These calculated values have been blurred a little, so none is exact

| formula | space group | system | functional | remark | result |
|---|---|---|---|---|---|
| 3C-GaP | - | vacancy on the phosphorus site beside sulfur in place of one phosphorus atom | approximate HSE06 | the host may rearrange around S_P–v_P(0); S_P–v_P can rearrange into a lower defect | thermodynamic +2/0 level above the valence band 0.51 eV |
| α-quartz SiO2 | - | nitrogen replacing an oxygen atom beside magnesium in place of one silicon atom | approximate HSE06 | Mg_Si–N_O can rearrange into a lower defect; the host may rearrange around Mg_Si(0) | pair binding energy (Mg_Si(0) + N_O(0) → Mg_Si–N_O(0)) 2.75 eV |
| α-Al2O3 | R-3c | one Ca atom in place of a host Al atom in the first coordination shell of Zr occupying one Al site | approximate HSE06 | - | -1/-2 thermodynamic level below the CBM 0.13 eV |
| zinc-blende ZnSe | - | Al at a site normally held by Zn directly beside N at a site normally held by Se | approximate HSE06 | - | complex binding energy with E_F at the conduction band's bottom 1.25 eV |
| wurtzite GaN | P63mc | O_N-V_N complex | approximate HSE06 | - | binding energy of the pair in charge state +1 -0.11 eV |
| SnO2 | P42/mnm | interstitial Pt in the +2 charge state, rutile | approximate r2SCAN | - | energy barrier for diffusion (excluding formation) (along [0 0 1]) 0.8 eV |
| beta-Ga2O3 | C2/m | single C atom replacing O in the first coordination shell of Mg at a site normally held by Ga | approximate HSE06 | the host may rearrange around C_O–Mg_Ga(+3) | +3/+2 level, VBM-referenced 2.53 eV |
| o-HfO2 | Pca21 | nearest-neighbor pair of a Ta_Hf substitution and Sc on the Hf site | approximate HSE06 | - | E_B (neutral) 3.66 eV |
| rhombohedral LaAlO3 | - | nearest-neighbour pair of Mg at a site normally held by Al and one Hf atom in place of a host Al atom | approximate HSE06 | - | binding energy (positive if they attract) (Hf_Al(+1) + Mg_Al(+1) → Hf_Al–Mg_Al(+2)) -0.27 eV |
| InGaZnO4 | P2/m | single Ga atom replacing Zn directly beside Ga occupying one Zn site, an ordered alloy | approximate HSE06 | - | binding energy evaluated at the conduction band's bottom -0.77 eV |
| CuAu-I ordered InGaAs2 | - | extra, interstitial H atom beside Sn at an In site, an ordered alloy | approximate HSE06 | - | transition level below conduction band (+2/0) 0.54 eV |
| β-Si3N4 | - | Ge_Si-Mg_Si complex | approximate HSE06 | Ge_Si–Mg_Si(-2) is lower with its parts further apart; Ge_Si–Mg_Si(-4) has rearranged away from the named sites; some electrons of Ge_Si–Mg_Si(-4) may be the host's own; Ge_Si–Mg_Si(-4) may not be converged | transition level above valence band (-2/-4) 5.47 eV |
| diamond cubic Si | Fd-3m | Pt substituting for Si adjacent to interstitial Na | approximate HSE06 | - | binding energy at E_F = the conduction band's bottom 0.81 eV |
| HfZrO4 | Pc | La on Zr's site next to Mg on Hf's site, an ordered alloy | approximate HSE06 | the host may rearrange around La_Zr–Mg_Hf(+2); the host may rearrange around La_Zr–Mg_Hf(+1) | ε(+2/+1) measured down from the conduction band edge 5.05 eV |
| 4H-SiC | P63mc | Al on Si's site next to a vacancy of C | approximate HSE06 | - | energy lowering upon pairing, Al_Si(-1) + v_C(+1) → Al_Si–v_C(0) 1.48 eV |
| h-BN | P63/mmc | B_N substitutional defect directly beside substitutional O on the N site | approximate HSE06 | - | transition level below conduction band (0/-1) 1.75 eV |
| monoclinic ZrO2 | - | complex of a Ge atom occupying a Zr site and Ta in place of one Zr atom | approximate HSE06 | - | +2/+1 level, VBM-referenced -0.1 eV |
| bulk 2H-MoS2 | - | V_Mo vacancy paired with a vacant molybdenum site | approximate HSE06 | v_Mo–v_Mo(-1) can rearrange into a lower defect; v_Mo–v_Mo can rearrange into a lower defect; the host may rearrange around v_Mo–v_Mo(-1) | transition level above valence band (-1/-2) 0.82 eV |
| wurtzite AlN | P63mc | one B atom in place of a host Al atom next to the Mg-on-Al substitution | approximate HSE06 | - | reaction energy gain for B_Al(0) + Mg_Al(0) → B_Al–Mg_Al(0) 0.71 eV |
| sinoite (Si2N2O) | - | missing Si atom beside a F_O substitution | approximate HSE06 | the host may rearrange around F_O–v_Si(0); the host may rearrange around F_O(0); v_Si can rearrange into a lower defect | binding energy for all-neutral constituents 5.57 eV |
| bixbyite Y2O3 | - | Hf substituting for Y as a nearest neighbour of Al substituting for Y | approximate HSE06 | - | binding energy of the pair in charge state +2 -0.01 eV |
| zinc-blende SiGe | - | substitutional C on the Si site with an interstitial F atom as its nearest neighbour, an ordered alloy | approximate HSE06 | C_Si–F_i(+1) can rearrange into a lower defect; C_Si(0) can rearrange into a lower defect; F_i can rearrange into a lower defect | binding energy at E_F = mid-gap -0.04 eV |
| zinc-blende InP | F-43m | Si atom occupying an In site beside N replacing a P atom | approximate HSE06 | - | binding energy for N_P(0) + Si_In(+1) → N_P–Si_In(+1) -0.06 eV |
| romarchite (SnO) | - | Y_Sn-Y_Sn complex | approximate HSE06 | - | +2/0 level below the conduction band minimum 0.08 eV |
| bixbyite Sc2O3 | - | Al at a Sc site | approximate HSE06 | - | position of the +1/0 level above the VBM 0.54 eV |
| wurtzite ZnO | - | substitutional Ga on the Zn site adjacent to the Li-on-Zn substitution | approximate HSE06 | Li_Zn probably holds its hole too weakly here | stabilization energy of the pair in Ga_Zn(+1) + Li_Zn(-1) → Ga_Zn–Li_Zn(0) 0.7 eV |
| rock-salt MgO | - | oxygen vacancy beside boron at a magnesium site | approximate HSE06 | B_Mg–v_O can rearrange into a lower defect | binding energy (positive if they attract) (Fermi level at mid-gap) 0.3 eV |
| hexagonal La2O3 | - | Sr_La substitutional defect with substitutional Sr on the La site as its nearest neighbour | approximate HSE06 | - | binding energy (Fermi level at mid-gap) -0.08 eV |